* LaNiAgGaPd (P4/nmm): ML-r2SCAN Drude plasma energy ħΩ_p 4.29 eV
* cubic MgBa₂SbSe₆ (Fm3̄m, no. 225): ML-r2SCAN Drude plasma energy ħΩ_p 2.39 eV
* rhombohedral KNi₃C₄O₁₂ (R32, no. 155): ML-r2SCAN+U Drude plasma energy ħΩ_p 0.73 eV
* orthorhombic La-Ir-Zn-Ga compound La₂Ir₂ZnGa₃ (Cmmm, no. 65): ML-r2SCAN Drude plasma energy ħΩ_p 3.81 eV
* WAuSi (Fdd2): ML-r2SCAN Drude plasma energy ħΩ_p 2.95 eV
* NaCl-type ThS: ML-r2SCAN Drude plasma energy ħΩ_p 6.44 eV
* tetragonal Ru₂GeZn (I4₁/acd, no. 142): ML-r2SCAN Drude plasma energy ħΩ_p 5.19 eV
* BaCuAl2 (R-3m): ML-r2SCAN Drude plasma energy ħΩ_p 4.31 eV
* Au6IrGa (Immm): ML-r2SCAN Drude plasma energy ħΩ_p 5.00 eV
* tetragonal Ca-Ir-Sn compound CaIrSn₃ (I4mm, no. 107): ML-r2SCAN Drude plasma energy ħΩ_p 3.81 eV
* Nb10V5B3Ru12 (Cmc21): ML-r2SCAN Drude plasma energy ħΩ_p 2.26 eV
* orthorhombic Hf₃TaNbFe₈Sb₃Ru₈ (Cmm2, no. 35): ML-r2SCAN Drude plasma energy ħΩ_p 2.19 eV
* tetragonal Ca₂Ir₄Ge₃Mg (P4̄m2, no. 115): ML-r2SCAN Drude plasma energy ħΩ_p 3.72 eV
* cubic Pd-Pt-Cu-In compound PdPtCuIn (F4̄3m, no. 216): ML-r2SCAN Drude plasma energy ħΩ_p 7.21 eV
* trigonal La-Zn-Ga compound La₃ZnGa₂ (P3̄m1, no. 164): ML-r2SCAN Drude plasma energy ħΩ_p 2.94 eV
* cubic Ti-Cd compound TiCd₃ (Pm3̄m, no. 221): ML-r2SCAN Drude plasma energy ħΩ_p 3.56 eV
* tetragonal AuPt₃Ni₂Ti₃Y₅ (I4/mcm, no. 140): ML-r2SCAN Drude plasma energy ħΩ_p 2.00 eV
* PtAuMn2 (Fm-3m): ML-r2SCAN Drude plasma energy ħΩ_p 5.86 eV
* Sc3SeS2 (P63mc): ML-r2SCAN+rVV10 Drude plasma energy ħΩ_p 3.03 eV
* tetragonal nickel telluride Ni₃Te₂ (I4/mmm, no. 139): ML-r2SCAN, from the Fermi surface average plasma frequency 4.46 eV
* tetragonal NiPb₂O₃F (I4mm, no. 107): ML-r2SCAN+U Drude plasma energy ħΩ_p 1.87 eV
* Mn6Fe6Tc8Ge3As9 (P-1): ML-r2SCAN Drude plasma energy ħΩ_p 1.47 eV
* monoclinic Pd-In-Sn compound PdInSn₂ (P2₁/m, no. 11): ML-r2SCAN Drude plasma energy ħΩ_p 5.75 eV
* monoclinic Zr₆AsTe₃Se₂ (C2/m, no. 12): ML-r2SCAN+rVV10 Drude plasma energy ħΩ_p 2.73 eV
* tetragonal AlO₄Zn₂ (I4/mmm, no. 139): ML-r2SCAN Drude plasma energy ħΩ_p 2.48 eV
* rhombohedral Ge₂LaZn₉ (R3̄m, no. 166): ML-r2SCAN Drude plasma energy ħΩ_p 4.78 eV
* trigonal Ca-In-Ni compound Ca₃InNi₂ (P3̄1m, no. 162): ML-r2SCAN Drude plasma energy ħΩ_p 3.41 eV
* rhombohedral Lu-Co-Ru compound Lu₂Co₃Ru (R3̄m, no. 166): ML-r2SCAN Drude plasma energy ħΩ_p 3.76 eV
* orthorhombic Mg-Ag-In compound Mg₂Ag₂In (Immm, no. 71): ML-r2SCAN Drude plasma energy ħΩ_p 6.85 eV
* orthorhombic copper nickel chromium sulfide CuNiCrS₄ (Imma, no. 74): ML-r2SCAN Drude plasma energy ħΩ_p 1.74 eV
* Sr3Al3As2 (Cmcm): ML-r2SCAN Drude plasma energy ħΩ_p 2.27 eV
* orthorhombic scandium iridium germanide Sc₂Ir₅Ge (Pbam, no. 55): ML-r2SCAN Drude plasma energy ħΩ_p 2.95 eV